Ge4Si5O18 in C2 by ML-r2SCAN, with HSE06's ε∞ → static relative permittivity 4.82
rhombohedral Zn$_4$Ga$_3$Al$_5$O$_{16}$ (zinc gallium aluminum oxide) in R32, No. 155 by ML-HSE06 hybrid DFT → static relative permittivity 9.7
Ac2Cu2O5 in Pbam by ML-PBEsol+U → static relative permittivity 27.3
triclinic BaGa$_2$GeS$_6$ in P1, No. 1 by ML-r2SCAN meta-GGA → static relative permittivity 13.3
cubic Ag$_3$Sn$_2$Ge$_3$As$_6$ in I-43m, No. 217 by ML-r2SCAN meta-GGA → static relative permittivity 24.9
trigonal MoBi$_2$O$_6$ (molybdenum bismuth oxide) in P-31m, No. 162 by ML-r2SCAN+U and HSE06 → static relative permittivity 109
K2Ga2SeS3 in C2 by ML-r2SCAN meta-GGA → static relative permittivity 8.8
triclinic HfTiW$_2$O$_{10}$ (hafnium titanium tungsten oxide) in P-1, No. 2 by ML-r2SCANh → static relative permittivity 22.8
TlNi2GeO3(AsO4) in P-3 by ML-r2SCAN+U and HSE06 → static relative permittivity 11.2
MgAl4Se7 in P1 by ML-HSEsol → static relative permittivity 7.6
CsHIF7 in P-1 by ML-r2SCAN meta-GGA → static relative permittivity 6.04
orthorhombic ZnGa$_2$As$_3$H$_3$Te in Cmc2$_1$, No. 36 by ML-HSEsol → static relative permittivity 9.3
orthorhombic KNa$_2$P (potassium sodium phosphide) in Pmmn, No. 59 by ML-r2SCAN and r2SCAN+rVV10 → static relative permittivity 11.8
Sr16GeSi7O32 in P1 by ML-r2SCAN and r2SCAN+rVV10 → static relative permittivity 13.0
trigonal YAg$_2$ScO$_4$ (yttrium silver scandium oxide) in P-3m1, No. 164 by ML-r2SCAN meta-GGA → static relative permittivity 12.0
K2Sr2SiB12O23 in P-1 by ML-r2SCANh → static relative permittivity 5.50
orthorhombic RbCuS$_2$ (rubidium copper sulfide) in Cmcm, No. 63 by ML-r2SCAN meta-GGA → static relative permittivity 7.2
Ba2Sr3As4 in P21/c by ML-r2SCAN meta-GGA → static relative permittivity 19.0
monoclinic Ra$_8$Sr$_3$CdRe$_4$O$_{24}$ in C2/m, No. 12 by ML-r2SCAN meta-GGA → static relative permittivity 27.7
monoclinic NaBa$_4$CoO$_4$(CO$_3$)$_2$ in P2$_1$/m, No. 11 by ML-r2SCAN meta-GGA → static relative permittivity 13.5
monoclinic Zn$_3$O$_2$Br$_2$ in P2$_1$/c, No. 14 by ML-r2SCAN meta-GGA → static relative permittivity 9.6
monoclinic BaRaPu$_2$Mo$_2$O$_{12}$ in Cm, No. 8 by ML-r2SCAN and HSE06 → static relative permittivity 17.1
monoclinic Hg$_3$NF$_3$ in C2/c, No. 15 by ML-r2SCAN meta-GGA → static relative permittivity 11.9
Sr6CaPa2Ta2ZnO18 in Cmcm by ML-HSE06 hybrid DFT → static relative permittivity 28.9
orthorhombic Sr$_2$ScAlO$_5$ (strontium scandium aluminum oxide) in Cmc2$_1$, No. 36 by ML-r2SCAN meta-GGA → static relative permittivity 13.7
monoclinic CsHSeO$_4$ in P2$_1$/c, No. 14 by ML-r2SCAN meta-GGA → static relative permittivity 5.67
AgScO2 in P-3m1 by ML-r2SCAN meta-GGA → static relative permittivity 13.5
triclinic Al$_{19}$CrO$_{30}$ (aluminum chromium oxide) in P1, No. 1 by ML-r2SCAN+U and HSE06 → static relative permittivity 8.9
monoclinic Na$_2$Cr$_2$PuS$_6$ (sodium chromium plutonium sulfide) in C2/m, No. 12 by ML-r2SCAN meta-GGA → static relative permittivity 12.3
Ba2HgO2Br2 in C2/m by ML-HSEsol → static relative permittivity 9.8
monoclinic BaCaPuN$_3$ (barium calcium plutonium nitride) in Cc, No. 9 by ML-HSE06 hybrid DFT → static relative permittivity 23.7
MgBeTe2 in I-42d by ML-r2SCAN and r2SCAN+rVV10 → static relative permittivity 8.1